These calculated values have been blurred a little, so none is exact.

According to approximate HSE06, the segregation energy (from the interior of Si0.75Ge0.25) for Sb in place of Ge or Si at the interface of Si on Si0.75Ge0.25(001) (1.66×10¹⁴ per cm²) (remark: the alloy is an ordered stand-in) equals about 0.04 eV.
The approximate HSE06 number for the binding energy (positive if they attract) (between neutral defects) of Ga at the Hf position complexed with Sc at the Hf position (GaHf–ScHf) in HZO (HfZrO₄) (Pc, monoclinic, long-range-ordered alloy) (remark: the host may rearrange around Ga_Hf–Sc_Hf(0)) is about 0.83 eV.
According to approximate r2SCAN+rVV10, the unrelaxed work of separation for the h-BN monolayer/Y (0001) interface equals 1.45 J/m².
Result for S on O's site next to interstitial O in monoclinic HfO2 (P21/c) (remark: S_O–O_i(0) has rearranged away from the named sites), approximate HSE06 level, metastable transition level above valence band (+1/0): about 2.8 eV.
Next is the Sc-for-Al or Sc-for-Ga substitution at the heterointerface of Al₀.₂₅Ga₀.₇₅As on (001)-oriented GaAs (1.56×10¹⁴ atoms/cm²), where approximate r2SCAN puts the segregation energy (from the interior of GaAs) at about 0.0 eV.
Modelling diffusion of Mo-site vanadium via Mo vacancies in bcc molybdenum with approximate r2SCAN, one finds that the solute-vacancy binding energy (positive if they attract) is about -0.01 eV.
